Estimates, from a fitted model

Columns: ML-estimated bandgap [electron volts]; ML-estimated volume per atom V₀ [Å³]; ML-estimated ε_0; ML-estimated formation enthalpy [eV/atom]
Ag₂SrPdS₄, 1.29 21 15 -0.74
Ba0.96Sr0.04Ho2O4, 5.07 15.5 19 -3.67
monoclinic NaGd(TiO₃)₂ (C2/c, monoclinic), 3.41 11.5 90 -3.28
orthorhombic Eu₀.₈Ca₀.₂ZrS₃ (Pnma, orthorhombic), 1.25 22 30 -2.10
Hf2ON2, 2.90 12.5 20 -2.47
EuB₁.₉Au₀.₁Te₄, 1.14 27 13 -0.49
BaBiI5, 2.07 45 12 -1.05
DyOCl₀.₄Br₀.₆, 5.48 19.0 12 -3.35
SiMnS3, 2.87 20 9 -0.95
Zn₅V₂O₁₀, 2.93 12.1 10 -2.05
In1.26Ga0.74HgSe4, 1.66 27 13 -0.57
K2SrGeSe4, 2.75 29 9 -1.33
Al₀.₃In₀.₇As, 1.07 26 13 -0.38
KSbTe₃, 0.82 36 24 -0.43
SrIBr, 5.54 35 9 -2.24
Sr₃Ga₂N₄, 2.41 16.0 19 -0.83
orthorhombic Cl₃OAs (Pnma, orthorhombic), 3.86 25 4.6 -0.82
Nd4MgHg2Se9, 1.65 26 19 -1.60
KAg0.85Li0.15C2O2, 3.20 16.9 5.8 -0.89
hexagonal Na₃.₉Eu₂.₁InAs₄ (P6₃mc, hexagonal), 0.73 26 15 -0.87
KB₀.₀₅Bi₀.₉₅O₂, 2.68 19.0 15 -1.52
PbS₀.₉₉₄₅I₀.₀₀₅₅, 0.41 26 210 -0.51
Ba1.724H2.447Cl0.3I0.7, 3.08 23 10 -1.17
aluminum monoselenide, 2.32 24 8 -0.98
RbScTe₂, 1.70 34 13 -1.43
Ag₂In₂SiS₆, 2.41 22 10 -0.63
Zr0.51Ti0.49CuO3, 2.32 11.3 24 -2.43
Rb₂TmP₃Se₉, 2.13 29 10 -0.84
La₂Ga₂CoRu₂O₁₄, 1.42 12.5 18 -2.03
PrY₃(AlO₃)₄, 6.71 10.6 17 -3.73
Cs₂FeS₂, 1.88 32 8 -1.16
SrLiP₃S₆, 2.61 22 12 -0.85